Formula & Symmetry & System & Theory & Remark & Ionization energy [eV] \\
\hline
hexagonal BeMg2O3 & P-62m & (0001) surface plane & ML-r2SCAN & - & 5.60 \\
Ag2FeSiSe4 & Pmn21 & (010) surface & ML-r2SCAN & - & 5.09 \\
RaBa2PbTe4 & Cmmm & (010) surface & ML-r2SCAN+rVV10 & - & 4.60 \\
orthorhombic BaDy2S4 & Pnma & (001) surface plane & ML-r2SCAN & 4f levels left out & 5.90 \\
PbSc2O4 & Pnma & (100) surface & ML-r2SCAN+rVV10 & - & 4.96 \\
orthorhombic Bi2InRb3 & Ibam & (010) surface plane & ML-r2SCAN+rVV10 & - & 2.44 \\
NaVW2S6 & P63/mcm & (10-11) surface & ML-r2SCAN+rVV10 & - & 4.80 \\
monoclinic AsCd2Ga6P9Sn2 & C2 & (001) surface plane & ML-r2SCAN+rVV10 & - & 5.16 \\